At the ML-r2SCAN level, Fe2Sr6H in I4/mmm shows a min(E_non-FM) − E_FM of -18 meV per magnetic atom.

According to ML-r2SCAN, the yttrium platinum arsenide Y6PtAs2 in P-62m, #189 has an E_coh of 5.1 eV atom⁻¹.

According to ML-r2SCAN, against HSE06's band edges, a W-for-vanadium substitution in lanthanum vanadium oxide La24V2O41 in P222, #16 has a depth ΔE of the deepest defect level from the closer of E_c and E_v of 0.9 eV.

At the ML-r2SCAN+rVV10 level, Pb0.06Te0.3Se0.64 glass (remark: a learned potential made the glass) shows an average coordination number of 2.

According to ML-r2SCAN, VAu4 in I4/m has a DOS at the Fermi level of 0.43 per eV per atom.

At the ML-r2SCAN level, the cadmium indium selenide Cd3In2Se6 in R3, #146 shows a V/N of 29 A^3/atom.

At the ML-r2SCAN level, the nickel beryllium tin arsenide NiBe7Sn8As16 in I-4, #82 shows an E_coh of 3.4 eV atom⁻¹.

According to ML-HSE06, Mn on In's site in InGaN2 in Pmc21 (remark: further charges may be stable) has a (1-/0) defect level below the bottom of the conduction band of 0.4 eV.

At the ML-r2SCAN level, Sm4AuN4 in P-1 (remark: probably metallic, and in good metals electrons carry most of the heat) shows a minimum phonon thermal conductivity of 0.9 W/m·K.

At the ML-r2SCAN shifted to the HSE06 gap level, BaPbSi2O6 in Cmcm, #63 shows a RI at 589 nm of 1.8.

At the ML-r2SCAN with HSE06 band edges level, Ta on Cs's site in Cs5TaO5 in C2/m (remark: further charges may be stable) shows a (0/1+) defect level below the bottom of the conduction band of 0.4 eV.

At the ML-r2SCAN+rVV10 shifted to the HSE06 gap level, Sr2NI (strontium nitride iodide) in R-3m, #166 shows a RI at 589 nm of 2.3.

According to ML-r2SCAN, MgCd2O3 in Cmc21 has a hydrostatic charge coefficient d_h (absolute value) of 4.3 pC/N.

According to ML-r2SCAN+rVV10, NaSbS2 (sodium antimony disulfide) in R3, #146 (T/K = 300) has a median mean free path of heat carriers of 13 nm.

At the ML-r2SCAN level, NiMo3Sb6 in R-3 shows a high-frequency edge of the phonon DOS of 252 cm⁻¹.

According to ML-r2SCAN, the Co-Pt compound Co6Pt11 in C2/m, #12 has a Poisson's ratio (μ) of 0.33.